# Neural-network predictions for possibly hypothetical materials (not first-principles results)

Task: estimate the ML-HSE06 result for a neutral missing oxygen atom in Rb3PO4 (Pnma, #62) (O-rich).
Answer: formation energy 4.94 eV

Task: estimate the ML-r2SCAN+rVV10 result for a neutral missing silver atom in AgAl3Te2S3 (P1, #1) (Ag-rich).
Answer: formation energy 1.16 eV

Q: What does ML-r2SCAN+U give for a neutral missing oxygen atom in NaFe(SeO4)2 (C2/m, #12) (O-rich)?
A: The formation energy is 1.30 eV.

Task: estimate the ML-r2SCAN result for a neutral N vacancy in CaAcTcN4 (P21/m) (N-rich).
Answer: formation energy 2.09 eV

Task: estimate the ML-r2SCAN+rVV10 result for a neutral Sn vacancy in Sn4Se3S (P-1) (Sn-rich).
Answer: formation energy 1.60 eV

Task: estimate the ML-r2SCAN result for a neutral missing sulfur atom in Na3CuMo6S8 (P-1, #2) (S-rich).
Answer: formation energy 3.40 eV

Q: What does ML-r2SCAN+rVV10 give for a neutral missing sulfur atom in Na2SnS3 (Cc, #9) (S-rich)?
A: The formation energy is 1.31 eV.

Q: What does ML-r2SCAN+rVV10 give for a neutral missing bismuth atom in ZrBi2 (Pnnm, #58) (Bi-rich)?
A: The formation energy is 1.94 eV.

Q: What does ML-r2SCAN give for a neutral missing sulfur atom in La8As3S4 (C2/m, #12) (S-rich)?
A: The formation energy is 5.27 eV.

Q: What does ML-r2SCAN+rVV10 give for a neutral missing barium atom in BaSi2S5 (R-3c, #167) (Ba-rich)?
A: The formation energy is 8.31 eV.

Q: What does ML-r2SCAN give for a neutral As vacancy in In(AsO3)2 (P21/c) (As-rich)?
A: The formation energy is 5.18 eV.

Q: What does ML-r2SCAN+rVV10 give for a neutral missing cesium atom in double perovskite Cs2AgAuCl6 (I4/mmm, #139) (Cs-rich)?
A: The formation energy is 5.22 eV.

Q: What does ML-r2SCAN give for a neutral missing oxygen atom in Ca2MnTeO6 (P2_1/c, #14) (O-rich)?
A: The formation energy is 3.56 eV.

Q: What does ML-r2SCANh give for a neutral missing selenium atom in Cs4V2Se7 (C2/m, #12) (Se-rich)?
A: The formation energy is 2.18 eV.

Q: What does ML-r2SCAN give for a neutral missing rhodium atom in Rh5Tl3 (P-3m1, #164) (Rh-rich)?
A: The formation energy is -0.10 eV.

Task: estimate the ML-r2SCAN result for a neutral Tm vacancy in Tm2ScNi8B5C2 (I4/mmm) (Tm-rich).
Answer: formation energy 4.45 eV

Task: estimate the ML-r2SCAN result for a neutral missing oxygen atom in Sr6Rh7O21 (R-3, #148) (O-rich).
Answer: formation energy 1.28 eV

Task: estimate the ML-r2SCAN+U result for a neutral missing oxygen atom in PbTe2O7 (P2_12_12_1, #19) (O-rich).
Answer: formation energy 1.40 eV

Task: estimate the ML-r2SCAN+U result for a neutral missing phosphorus atom in Ga3(PO4)2 (P2_1/c, #14) (P-rich).
Answer: formation energy 8.46 eV

Task: estimate the ML-r2SCAN result for a neutral missing oxygen atom in Sr3CrWO6Se3 (P-1, #2) (O-rich).
Answer: formation energy 4.33 eV

Task: estimate the ML-r2SCAN result for a neutral missing nitrogen atom in La2N2O (C2/c, #15) (N-rich).
Answer: formation energy 1.09 eV

Task: estimate the ML-r2SCAN result for a neutral missing germanium atom in Hf2Ga3Ge2 (R3m, #160) (Ge-rich).
Answer: formation energy 1.18 eV

Task: estimate the ML-r2SCAN result for a neutral missing oxygen atom in Y4MnOSe6 (P6_3mc, #186) (O-rich).
Answer: formation energy 6.70 eV

Task: estimate the ML-r2SCAN+rVV10 result for a neutral Se vacancy in Lu2MgSe4 (P-3m1) (Se-rich).
Answer: formation energy 4.48 eV

Task: estimate the ML-r2SCAN result for a neutral missing cobalt atom in YCoBi2 (P-3m1, #164) (Co-rich).
Answer: formation energy -0.39 eV

Q: What does ML-r2SCAN give for a neutral missing nitrogen atom in ordered Hf0.5Zr1.5N (P-3m1, #164) (N-rich)?
A: The formation energy is 4.11 eV.

Q: What does ML-r2SCAN give for a neutral missing nitrogen atom in Hf4AuGaN2 (P-6m2, #187) (N-rich)?
A: The formation energy is 4.43 eV.

Task: estimate the ML-r2SCAN result for a neutral missing nitrogen atom in La5Am4Ni2N7 (P-3m1, #164) (N-rich).
Answer: formation energy 2.64 eV

Task: estimate the ML-r2SCAN result for a neutral missing cobalt atom in Ti3Pt2Co9 (Immm, #71) (Co-rich).
Answer: formation energy 1.38 eV

Q: What does ML-r2SCAN give for a neutral Rb vacancy in RbNa3WO5 (C2/m) (Rb-rich)?
A: The formation energy is 4.07 eV.

Task: estimate the ML-r2SCAN result for a neutral missing radium atom in RaUSi2O8 (Cmcm, #63) (Ra-rich).
Answer: formation energy 11.41 eV

Q: What does ML-r2SCAN+rVV10 give for a neutral missing iodine atom in Ba2Zr6BI17 (I4/m, #87) (I-rich)?
A: The formation energy is 3.02 eV.